Machine-learning estimates for real and hypothetical materials

1. Ta(110)/Nb2O5(111) interface: ML-r²SCAN+rVV10 with HSE06 band edges n-type SBH 0.27 eV
2. Pt3Sn(111)/ZrSiO4(101) interface: ML-r²SCAN+rVV10 with HSE06 band edges n-type SBH 3.47 eV
3. CuAu(101)/BeO(11−20) interface: ML-r²SCAN+rVV10 with HSE06 band edges n-type SBH 5.47 eV
4. Ti(0001)/BaO-terminated BaTiO3(001) interface: ML-r²SCAN+rVV10 with HSE06 band edges n-type SBH 0.01 eV
5. Fe(110)/Sc2Si2O7(110) interface: ML-r²SCAN+rVV10 with HSE06 band edges n-type SBH 1.82 eV
6. Ir(001) on Ga2O3(0001) (corundum structure): ML-r²SCAN+rVV10 with HSE06 band edges n-type SBH 1.94 eV
7. Pt(001) on CaO(001) (rock salt structure): ML-r²SCAN+rVV10 with HSE06 band edges n-type SBH 3.09 eV
8. TiN(001)/polar orthorhombic hafnia-structured HfO2(110) interface: ML-r²SCAN+rVV10 with HSE06 band edges n-type SBH 2.04 eV
9. Sn(100)/BeAl2O4(101) interface: ML-r²SCAN+rVV10 with HSE06 band edges n-type SBH 4.57 eV
10. Cd(0001)/rutile-structured GeO2(101) interface: ML-r²SCAN+rVV10 with HSE06 band edges n-type SBH 0.37 eV
11. Al3Sc(111) on Nb2O5(100) (B-type pentoxide structure): ML-r²SCAN+rVV10 with HSE06 band edges n-type SBH 0.32 eV
12. Au(111)/Sn-terminated CaSnO3(010) interface: ML-r²SCAN+rVV10 with HSE06 band edges n-type SBH 1.89 eV
13. Ru(0001)/YF3(001) interface: ML-r²SCAN+rVV10 with HSE06 band edges n-type SBH 4.31 eV
14. Au(001)/MgGa2O4(001) interface: ML-r²SCAN+rVV10 with HSE06 band edges n-type SBH 2.02 eV
15. Rh(001)/Ti-terminated CaTiO3(010) interface: ML-r²SCAN+rVV10 with HSE06 band edges n-type SBH 0.88 eV
16. Pb(111)/ZnAl2O4(001) interface: ML-r²SCAN+rVV10 with HSE06 band edges n-type SBH 2.32 eV
17. Cu(111)/K-terminated KMgF3(001) interface: ML-r²SCAN+rVV10 with HSE06 band edges n-type SBH 5.79 eV
18. Cd(0001) on WO3(−101) (monoclinic tungsten trioxide structure): ML-r²SCAN+rVV10 with HSE06 band edges n-type SBH 0.09 eV
19. Os(0001)/NaF(001) interface: ML-r²SCAN+rVV10 with HSE06 band edges n-type SBH 4.84 eV
20. Rh(111) on B2O3(01−11) (trigonal boria structure): ML-r²SCAN+rVV10 with HSE06 band edges n-type SBH 3.61 eV
21. CuZn(110)/Sc2O3(110) interface: ML-r²SCAN+rVV10 with HSE06 band edges n-type SBH 2.29 eV
22. Cu(111)/CaMoO4(001) interface: ML-r²SCAN+rVV10 with HSE06 band edges n-type SBH 0.60 eV
23. Re(0001) on Hf-ended SrHfO3(010) (orthorhombic perovskite structure): ML-r²SCAN+rVV10 with HSE06 band edges n-type SBH 2.38 eV
24. Zr(0001)/CaWO4(001) interface: ML-r²SCAN+rVV10 with HSE06 band edges n-type SBH 1.03 eV